# Machine-learning estimates for known or invented materials

Calculations on SnCrRh2 (No. 139) with ML-DFT-r2SCAN yield a ΔE_f of -0.4 eV/atom.
Calculations on GaRhSc2 (No. 225) with ML-DFT-r2SCAN yield a ΔE_f of -0.8 eV/atom.
With ML-DFT-HSE06, we obtain for NH6Mg3AlGe3O12 (No. 4) a ΔE_f of -1.8 eV/atom.
With ML-r²SCAN+rVV10, we obtain for Si4Sb4IBr3 (No. 4) a ΔE_f of -0.3 eV/atom.
With ML-SCAN, we obtain for Ta2Hg2O7 pyrochlore a ΔE_f of -2.1 eV/atom.
With ML-DFT-r2SCAN, we obtain for Tl2InF9 (No. 150) a ΔE_f of -2.2 eV/atom.
With ML-DFT-r2SCAN, we obtain for Ca2Ir2AlSn3 (Cm) a ΔE_f of -0.7 eV/atom.
Calculations on B2H4O2AsS (No. 7) with ML-r²SCAN+D4 yield a ΔE_f of -0.9 eV/atom.
Calculations on InAlSc6Y6P4 (No. 164) with ML-DFT-r2SCAN yield a ΔE_f of -1.0 eV/atom.
With ML-r²SCAN+U+rVV10, we obtain for CoFeK2F8 (No. 227) a ΔE_f of -2.7 eV/atom.
Calculations on Pb2Ca6PH (No. 225) with ML-DFT-r2SCAN yield a ΔE_f of -0.9 eV/atom.
With ML-DFT-r2SCAN, we obtain for AgPdO2 (C2/m) a ΔE_f of -0.4 eV/atom.
With ML-DFT-r2SCAN, we obtain for Sr3Li4Si2N6 (No. 12) a ΔE_f of -1.0 eV/atom.
With ML-DFT-r2SCAN, we obtain for SnPd3Mn (No. 15) a ΔE_f of -0.5 eV/atom.
With ML-r²SCAN+rVV10, we obtain for IrCaBaSi (No. 69) a ΔE_f of -0.6 eV/atom.
With ML-DFT-r2SCAN, we obtain for La5PoNbO12 (No. 1) a ΔE_f of -3.2 eV/atom.